This document contains no calculations or measurements, only machine-learned estimates of what each named method would give. Some random noise has been added.

If surrogate r2SCAN is used for the Nb(110)/Ti-ended Ti2AlN(0001) (211 MAX structure) interface with B at a coverage of 1 ML (remark: not checked against measurements), the resulting relaxed work of separation is about 5.6 J/m².
According to surrogate r2SCAN, the relaxed separation energy per unit area for a film of Mg(0001) on TiB(101) (FeB structure) with S at 1/4 monolayer coverage at the interface (remark: not checked against measurements) equals about 1.79 J/m2.
With exchange and correlation described by surrogate r2SCAN, the relaxed interfacial work of separation for an interface holding 4.4e14 atoms/cm² of B between Ru(0001) and delafossite-type PdCoO2(01-12) (remark: not checked against measurements) is about 2.27 J/m2.
The surrogate r2SCAN+rVV10 functional places the work of separation (relaxed separated slabs minus the joined interface, per unit area, with the impurity on its preferred side) for Mg(0001) on ζ-Fe2N-type Mo2C(111) with 4.1e14 atoms/cm² of B trapped beneath the film (remark: this method has passed no lab check, and failed one on pairs that react) at 2.9 J/m2.
As for Mg(0001) bonded to LiF(110) (rock salt structure) with Si at 2.6 atoms per nm² in between (remark: not checked against measurements), the relaxed separation work with surrogate r2SCAN comes out at 0.8 J/m².
When CuPd(110) on Hf-ended orthorhombic perovskite-type SrHfO3(101) with B at 0.50 monolayer coverage trapped beneath the film (remark: this method failed a lab check: a work of adhesion's change between two substrates) is treated with surrogate r2SCAN+rVV10, the relaxed separation energy per unit area is 2.1 J/m2.
When an interface holding 3.3e14 atoms/cm² of H between Tl(0001) and Mo2C(110) (ζ-Fe2N structure) (remark: this method has passed no lab check, and failed one on pairs that react) is treated with surrogate r2SCAN+rVV10, the relaxed work of separation is 1.7 J/m².
Surrogate r2SCAN relaxed separation energy per unit area for Sn(100) on antifluorite-type Li2O(111) with S at a coverage of 1.33 ML trapped beneath the film (remark: not checked against measurements): 0.14 J/m2.
For the Sn(100)/Hf-ended orthorhombic perovskite-type SrHfO3(101) interface after the addition of B at 13.6 atoms per nm² (remark: this method failed a lab check: a work of adhesion's change between two substrates), the surrogate r2SCAN+rVV10 work of separation (relaxed separated slabs minus the joined interface, per unit area, with the impurity on its preferred side) is about 1.0 J/m2.
Note on Ag(001) on delafossite-type PtCoO2(01-12) with O at 5.8 atoms per nm² where the two meet (remark: this method has passed no lab check, and failed one on pairs that react): relaxed separation work (lower of the values for leaving the impurity on the film or on the substrate) with surrogate r2SCAN+rVV10 is about 1.5 J/m².
Applied to N-ended ε-TaN-type TaN(11-21) covered first with Si at 0.35 monolayer coverage and then with W(110) (remark: not checked against measurements), surrogate r2SCAN gives the interfacial work of separation (both surfaces relaxed, impurity retained by the one that binds it more strongly) as about 3.1 J/m².
Result for an interface holding 9.8 atoms/nm² of O between Ag(111) and Ti-ended Ti5Si3(10-11) (Mn5Si3 structure) (remark: not checked against measurements), surrogate r2SCAN level, work of separation: 0.44 J/m².
